Estimates for ideal, clean interfaces

Calculations on hexagonal Nb3Se4(11-20) on hcp Lu(0001) with ML-r2SCAN+rVV10 yield a work per unit area to separate the interface into two free surfaces of 2.4 J/m2.

With ML-r2SCAN+rVV10, we obtain for α-Al(100) on cubic ZrC(100) a work per unit area to separate the interface into two free surfaces of 2.2 J/m2.

Calculations on cubic Ta3Al2C(110) on cubic GaAs(110) with ML-r2SCAN+rVV10 (remark: this method failed a lab check: work of separation) yield a work per unit area to separate the interface into two free surfaces of 2.1 J/m2.

Calculations on monoclinic Nb6C5(110) on orthorhombic Nb2B3(010) with ML-r2SCAN+rVV10 yield a work per unit area to separate the interface into two free surfaces of 3.5 J/m2.

With ML-r2SCAN+rVV10, we obtain for tetragonal Mo3B2(110) on bcc Nb(110) a work per unit area to separate the interface into two free surfaces of 5.4 J/m2.

Calculations on P63/mmc Tl(0001) on C2/m Ni3Sn4(100) with ML-r2SCAN+rVV10 yield a work per unit area to separate the interface into two free surfaces of 1.8 J/m2.

Calculations on fcc Pt(110) on spinel Ag2MoO4(110) with ML-r2SCAN+rVV10 (remark: this method failed a lab check: work of separation) yield a work per unit area to separate the interface into two free surfaces of 1.9 J/m2.

Calculations on tetragonal Nb5Se4(100) on cubic Mo3Ge(100) with ML-r2SCAN+rVV10 yield a work per unit area to separate the interface into two free surfaces of 1.7 J/m2.

With ML-r2SCAN+rVV10, we obtain for α-Ta(111) on zinc-blende BeTe(111)A (remark: this method failed a lab check: work of separation) a work per unit area to separate the interface into two free surfaces of 3.1 J/m2.

With ML-r2SCAN+rVV10, we obtain for I4/mcm W2B(101) on Fd-3m LaRu2(110) a work per unit area to separate the interface into two free surfaces of 5.6 J/m2.

Calculations on B2 TiTc(110) on tetragonal TiAl(101) with ML-r2SCAN+rVV10 yield a work per unit area to separate the interface into two free surfaces of 4.6 J/m2.

With ML-r2SCAN+rVV10, we obtain for orthorhombic BaAg2(011) on orthorhombic SnS(100) (remark: this method failed a lab check: work of separation) a work per unit area to separate the interface into two free surfaces of 0.8 J/m2.

Calculations on P4mm BaTiO3(210) on I41/amd HfSiO4(110) with ML-r2SCAN+rVV10 yield a work per unit area to separate the interface into two free surfaces of 1.3 J/m2.

With ML-r2SCAN+rVV10, we obtain for hcp Er(0001) on cubic HfO2(110) (remark: this method failed a lab check: work of separation) a work per unit area to separate the interface into two free surfaces of 2.3 J/m2.

Calculations on fcc Cu(110) on rhombohedral Pt2Te3(0001) with ML-r2SCAN+rVV10 yield a work per unit area to separate the interface into two free surfaces of 1.4 J/m2.

Calculations on orthorhombic Ba3P4(110) on cubic InP(110) with ML-r2SCAN+rVV10 yield a work per unit area to separate the interface into two free surfaces of 0.7 J/m2.

With ML-r2SCAN+rVV10, we obtain for P6/mmm LaGa2(10-12) on Fd-3m LaMg2(110) a work per unit area to separate the interface into two free surfaces of 2.2 J/m2.

Calculations on cubic ZrB12(111) on orthorhombic GeF2(101) with ML-r2SCAN+rVV10 (remark: this method failed a lab check: work of separation) yield a work per unit area to separate the interface into two free surfaces of 1.1 J/m2.

Calculations on RuO2(101) (rutile type) with a CuZn(110) overlayer with ML-r2SCAN+rVV10 (remark: this method has passed no lab check, and failed one on pairs that react) yield a reversible work per unit area to separate the interface into two free surfaces of 2 J/m2.

With ML-r2SCAN+rVV10, we obtain for Pm-3m Cu3Au(100) on Fd-3m Si(100) (remark: this method failed a lab check: work of separation) a work per unit area to separate the interface into two free surfaces of 3.8 J/m2.

With ML-r2SCAN+rVV10, we obtain for orthorhombic CaAg(001) on cubic CoAl2O4(100) (remark: this method failed a lab check: work of separation) a work per unit area to separate the interface into two free surfaces of 2.3 J/m2.

Calculations on cubic Fe(100) on tetragonal Zr3Te(100) with ML-r2SCAN+rVV10 yield a work per unit area to separate the interface into two free surfaces of 3.3 J/m2.

With ML-r2SCAN+rVV10, we obtain for rhombohedral RbYS2(10-11) on hexagonal AlN(10-10) a work per unit area to separate the interface into two free surfaces of 0.6 J/m2.

Calculations on hexagonal Ta5N6(0001) on orthorhombic Ti6Ge5(110) with ML-r2SCAN+rVV10 yield a work per unit area to separate the interface into two free surfaces of 2.7 J/m2.